| compound | symmetry | theory | hole effective mass m_h* [m_0] |
|---|---|---|---|
| CuMgCoO4 | C2/m | ML-r²SCAN+U | 3.16 |
| SnCdAsP | Cc | ML-r²SCAN+rVV10 | 0.34 |
| NpLi2Rb3Cl9 | P-3m1 | ML-r²SCAN+rVV10 | 8.6 |
| AgKRbAs | P-3m1 | ML-r²SCAN+rVV10 | 2.13 |
| CdZn3C4N8 | I-42m | ML-r²SCAN+rVV10 | 2.09 |
| Mg8Ni7BiO22 | Pm | ML-DFT-r2SCAN | 3.6 |
| TlF3·H2O | C2/m | ML-r²SCAN+rVV10 | 4.6 |
| C2H4N2S2 | P-1 | ML-r²SCAN+rVV10 | 2.86 |